Estimates from a network trained on simulations (not simulated directly):

NaBe2Al3F8 [P-3m1] | ML-HSE | estimated bandgap energy 3.21 eV
Gd7LuO12 [No. 63] | ML-r²SCAN | average electron effective mass 0.60 m0
Sr2Bi2O5 [No. 46], V_O | ML-DD-RSH-CAM (remark: further charges may be stable) | (0/-) charge transition level above the VBM 2.99 eV
As51Ge29Se20 glass | ML-r2SCAN+rVV10 (remark: a learned potential made the glass) | mass density (ρ) 4.82 g/cm³
hexagonal NaO(10-10)/SiC(110) (F-43m) heterojunction | ML-r2SCAN+rVV10 with HSE06 band edges | VBO (NaO − SiC) -1.28 eV
Zr0.76Te0.19Pb0.05O1.95 glass | ML-r²SCAN (remark: a learned potential made the glass) | dielectric constant κ (static) 21.5
Ru2Pt [No. 191], (30-31) surface plane | ML-r²SCAN | workfunction 5.06 eV
Ni2GaAlS5 [C2/m], (131) surface | ML-r2SCAN+rVV10 | IP 5.78 eV
C12H14Cl4N4O2Ru [No. 2] | ML-r2SCAN+rVV10 | elastic shear modulus 6.9 GPa
AlSb–In0.25Al0.75As0.375Sb0.625 heterointerface on a (001) InP substrate | ML-HSE06 with spin–orbit coupling (remark: this method failed a lab check) | VBO (AlSb − In0.25Al0.75As0.375Sb0.625) 0.14 eV
trigonal Sb2Te(0001)/rhombohedral CsICl2(01-12) | ML-r2SCAN+rVV10 (remark: this method failed a lab check) | work of separation W_sep 0.18 J/m^2
RaCa2F6 [No. 12] | ML-HSE | high-frequency dielectric constant ε∞ 1.98
Mg14Ta7HRh [No. 10], (001) surface plane | an ML model of the study of adsorption in HSE06+D4 (starting from r2SCAN's structures) | HSE06+D4 adsorption energy of sulfur -2.10 eV
Pmc21 AlInN2(010) [wurtzite (10-10)] on P41212 TeO2(101) | ML-r2SCAN+rVV10 (remark: this method failed a lab check) | work of separation W_sep 1.28 J/m^2
WIr3/ZnTe(001) metal-semiconductor junction | ML-r2SCAN with HSE06 band edges (remark: this method failed a lab check) | φBn 1.55 eV
Zr(0001) on CuAlO2(01−12) (delafossite structure) | ML-r2SCAN+rVV10 (remark: this method failed a lab check) | work of separation W_sep 2.60 J/m^2
LiHg2O2I [No. 180], at 300 K | ML-r²SCAN | phonon thermal conductivity of the isotopically pure crystal 1.44 W m-1 K-1
Ga27TiZn8Te36 [No. 38] | ML-HSE | estimated bandgap energy 1.22 eV
Tm6RuZn5 [Cmmm], Tm and Ru on each other's sites, charge: 0 | ML-r²SCAN | close anti-site pair energy 2.70 eV
CsTl [No. 70] | ML-r2SCAN+rVV10 | bulk modulus B 10.9 GPa
LuBe13 [No. 226], (110) surface plane | ML-r²SCAN | workfunction 4.38 eV
silver indium sulfide [No. 122], Ag and In on each other's sites, charge: 0 | ML-r²SCAN | close anti-site pair energy 1.21 eV
Mn5Ga8 [No. 160], (11-20) surface plane | ML-r²SCAN | workfunction 4.36 eV
LaYZn9CoCu7 [No. 62] | ML-r²SCAN | E_form -0.21 eV per atom